Machine-learning estimates, not calculations

| formula | symmetry | system | method | remark | result |
|---|---|---|---|---|---|
| gallium(III) nitride (GaN) | - | complex formed by a phosphorus-for-nitrogen substitution and a manganese-for-gallium substitution | estimated HSE06 hybrid DFT | - | binding energy (positive if they attract) (Mn_Ga(0) + P_N(0) → Mn_Ga–P_N(0)) 0.64 eV |
| monoclinic hafnia | P2$_1$/c, #14 | complex formed by a titanium-for-hafnium substitution and a niobium-for-hafnium substitution | surrogate HSE06 hybrid DFT | - | binding energy (positive if they attract) (Nb_Hf(0) + Ti_Hf(-1) → Nb_Hf–Ti_Hf(-1)) 0.09 eV |
| alpha-quartz SiO2 | P3221 | Fe on Si's site next to S on O's site | ML-HSE06 hybrid DFT | - | binding energy (positive if they attract) (Fermi level at mid-gap) 0.51 eV |
| yttria (Y$_2$O$_3$) | Ia$\bar{3}$, #206 | manganese interstitial migration, bixbyite, +1 charge state | ML-predicted r2SCAN meta-GGA | - | migration barrier 0.77 eV |
| silicon (Si) | - | complex formed by an interstitial sodium atom and an interstitial chromium atom | ML-predicted HSE06 hybrid DFT | - | binding energy (positive if they attract) (Fermi level at mid-gap) -0.18 eV |
| gallium(III) arsenide (GaAs) | - | complex formed by a lanthanum-for-gallium substitution and a potassium-for-gallium substitution | estimated HSE06 hybrid DFT | - | binding energy (positive if they attract) (K_Ga(0) + La_Ga(0) + h⁺ → K_Ga–La_Ga(+1)) 0.31 eV |
| ZnS | F-43m | N migration by the vacancy mechanism, zinc-blende, on S's site, paired with a vacancy of S, charge -1 | ML-estimated r2SCAN meta-GGA | - | migration barrier 2.63 eV |
| 4H-silicon carbide | - | complex formed by a vanadium-for-silicon substitution and a germanium-for-carbon substitution | ML-predicted HSE06 hybrid DFT | shallow levels aren't counted | transition level below conduction band (0/-1) 0.96 eV |